Throughout this document, values are a machine-learned model's estimates of what the named functional would produce, not calculations or measurements. Some random noise has been added.

Density functional theory with surrogate r2SCAN puts the interface segregation energy (lowest-energy interface site minus semiconductor bulk site) for an interstitial F atom at the junction of HfGe and Si(110) (remark: an idealized interface) at -1.5 eV.
We consider α-quartz SiO2 with an interstitial B atom sitting right next to the Fe_Si substitutional defect, for which the surrogate HSE06 complex binding energy (sum of the two neutral formation energies minus that of the neutral pair) is 8.29 eV.
The value we adopt for the surrogate HSE06 neutral-pair binding energy (positive when the pair is more stable than its separate neutral parts) of Li substituting for Hf in the first coordination shell of a single Hf interstitial in monoclinic HfO2 is about 9.01 eV.
For Rh(001)/A-type sesquioxide-type La2O3(0001) with Cl impurities at 6.5e14 cm⁻² between film and substrate (remark: this method failed a lab check: a work of adhesion's change between two substrates), the relaxed work of separation expected from surrogate r2SCAN+rVV10 is 0.7 J/m².
Next is the S interstitial and interstitial Nb in adjacent positions in the SiGe (F-43m) lattice, where surrogate HSE06 puts the neutral-pair binding energy (positive when the pair is more stable than its separate neutral parts) at about 0.74 eV.
Estimated pair binding energy (neutral charge states, negative if unbound) for a vacant Sr site with the Pt-on-Ti substitution as its nearest neighbour in SrTiO3 (surrogate HSE06): 0.15 eV.
Our surrogate HSE06 estimate of the trap binding energy (last interstitial only, all species neutral, positive if trapped) for a single Ni interstitial attached to a complex of one vacancy and three Mg on adjoining lattice sites in Si is 1.7 eV.
What does surrogate r2SCAN give for the work of separation after relaxation of Ta-ended aluminium diboride-type TaB2(0001) covered first with 0.62 ML of Mn and then with Pb(001) (remark: not checked against measurements)? about 2.2 J/m2.
The entry for the N interstitial in the first coordination shell of one Ag atom in place of a host Si atom in silicon records the surrogate HSE06 complex binding energy (sum of the two neutral formation energies minus that of the neutral pair) as 0.5 eV.
The short answer is that the surrogate HSE06 neutral-state binding energy for a single Re atom replacing W and the Br-on-S substitution on neighbouring sites in bulk 2H-WS2 is about 1.44 eV.
Method: surrogate r2SCAN; property: segregation energy (energy change on moving the dopant from inside the semiconductor to its most stable interface site); structure: a single F interstitial placed at the RhGa (relaxed from COD 1540930)-on-Si(111) interface (remark: an idealized interface); value: -1.3 eV.
The surrogate r2SCAN value of the segregation energy (best interface site versus semiconductor bulk, negative values favour pile-up) for an extra Mn atom between lattice sites at the PdSi/Ge(001) interface (remark: an idealized interface) is -2.1 eV.
In the case of a single As atom replacing O with the Ru_i defect as its nearest neighbour in BeO, the neutral-state binding energy from surrogate HSE06 is about 5.3 eV.
